Estimated by a model fitted to DFT

{"formula": "TiSi2 (010) (Cmcm)/LaSF (001) (P4/nmm) stack", "xc": "ML-r2SCAN+rVV10", "remark": "this method failed a lab check: work of separation", "work of separation [J/m^2]": 1.3}
{"formula": "FeNi (100) (P4/mmm)/CaH2 (001) (Pnma) stack", "xc": "ML-r2SCAN+rVV10", "remark": "this method failed a lab check: work of separation", "work of separation [J/m^2]": 1.8}
{"formula": "Pnnm PtGe2(110) on P4/nmm LaOF(100)", "xc": "ML-r2SCAN+rVV10", "remark": "this method failed a lab check: work of separation", "work of separation [J/m^2]": 1}
{"formula": "P63/mcm Hf5Ge3(10-11) on P63/mcm Hf5Si3(10-11)", "xc": "ML-r2SCAN+rVV10", "work of separation [J/m^2]": 4}
{"formula": "MoN (10-10) (P63mc)/Co2FeAl (100) (Fm-3m) stack", "xc": "ML-r2SCAN+rVV10", "work of separation [J/m^2]": 4.3}
{"formula": "ZnTe (110) (F-43m)/RbDyO2 (10-14) (R-3m) stack", "xc": "ML-r2SCAN+rVV10", "work of separation [J/m^2]": 0.5}
{"formula": "YP (100) (Fm-3m)/MgSb2O6 (100) (P42/mnm) stack", "xc": "ML-r2SCAN+rVV10", "remark": "this method failed a lab check: work of separation", "work of separation [J/m^2]": 1.4}
{"formula": "MoSi2 (001) (I4/mmm)/YGe3 (010) (Cmcm) stack", "xc": "ML-r2SCAN+rVV10", "work of separation [J/m^2]": 2.7}
{"formula": "CuAl2 (211) (I4/mcm)/CeO2 (111) (Fm-3m) stack", "xc": "ML-r2SCAN+rVV10", "remark": "this method failed a lab check: work of separation", "work of separation [J/m^2]": 1.7}
{"formula": "Ti5Se4 (100) (I4/m)/PbSe (110) (Fm-3m) stack", "xc": "ML-r2SCAN+rVV10", "remark": "this method failed a lab check: work of separation", "work of separation [J/m^2]": 0.4}
{"formula": "ZrOS (100) (P213)/AgLaOS (102) (P4/nmm) stack", "xc": "ML-r2SCAN+rVV10", "work of separation [J/m^2]": 1.6}
{"formula": "TiRe (110) (Pm-3m)/Yb (100) (Fm-3m) stack", "xc": "ML-r2SCAN+rVV10", "work of separation [J/m^2]": 2.6}